At the ML-r2SCAN+U shifted to the HSE06 gap level, TlCeP4O12 (P21/c) shows a birefringence in the long-wavelength limit of 0.017.
According to ML-r2SCAN shifted to the HSE06 gap, Cs3W2N5 (P-3m1) has a birefringence in the long-wavelength limit of 0.10.
According to ML-r2SCAN+rVV10 shifted to the HSE06 gap, C19H14NP (P-1) has a birefringence in the long-wavelength limit of 0.3.
At the ML-r2SCAN+rVV10 shifted to the HSE06 gap level, Ba2O(OH)2 (P-3m1) shows a birefringence in the long-wavelength limit of 0.027.
At the ML-r2SCAN+rVV10 shifted to the HSE06 gap level, yttrium scandium selenide (YScSe3) (R3c) shows a birefringence in the long-wavelength limit of 0.03.
According to ML-r2SCAN+U shifted to the HSE06 gap, iron ruthenium bismuth oxide (FeRuBiO5) (C2/c) has a birefringence in the long-wavelength limit of 0.3.
At the ML-r2SCAN+rVV10 shifted to the HSE06 gap level, lanthanum silver zirconium selenide (La3Ag3ZrSe8) (R-3m) shows a birefringence in the long-wavelength limit of 0.12.
According to ML-r2SCAN shifted to the HSE06 gap, Na2SiO3 (P21/c) has a birefringence in the long-wavelength limit of 0.010.
According to ML-r2SCAN+U+rVV10 shifted to the HSE06 gap, Sn7MoH16O16 (C2) has a birefringence in the long-wavelength limit of 0.07.
According to ML-r2SCAN shifted to the HSE06 gap, Li2YF5 (Pnma) has a birefringence in the long-wavelength limit of 0.011.
At the ML-r2SCAN+rVV10 shifted to the HSE06 gap level, barium vanadium selenide (Ba2VSe5) (P21/c) shows a birefringence in the long-wavelength limit of 0.3.
At the ML-r2SCAN shifted to the HSE06 gap level, CaCuTeO5 (C2/c) shows a birefringence in the long-wavelength limit of 0.11.
According to ML-r2SCAN+rVV10 shifted to the HSE06 gap, beryllium bromide (BeBr2) (Ibam) has a birefringence in the long-wavelength limit of 0.05.
According to ML-r2SCAN+U shifted to the HSE06 gap, actinium cobalt cadmium oxide (AcCoCdO6) (P312) has a birefringence in the long-wavelength limit of 0.19.
According to ML-r2SCAN+rVV10 shifted to the HSE06 gap, C4H8N2O3 (P21) has a birefringence in the long-wavelength limit of 0.13.
At the ML-r2SCAN+rVV10 shifted to the HSE06 gap level, YAgTePo (Cmm2) shows a birefringence in the long-wavelength limit of 0.11.